amorphous As42Sb14Se30Te14; ML-r²SCAN+D3 (remark: a learned potential made the glass); per-atom formation energy: 0.0 eV/atom
amorphous Sb19Te54As27; ML-r²SCAN+D3 (remark: a learned potential made the glass); per-atom formation energy: 0.1 eV/atom
amorphous Sb20Ga7Si6Se67; ML-r²SCAN+D3 (remark: a learned potential made the glass); per-atom formation energy: -0.2 eV/atom
amorphous Sr60S40 oxynitride with 20% N; ML-r2SCAN (remark: a learned potential made the glass); per-atom formation energy: -2.5 eV/atom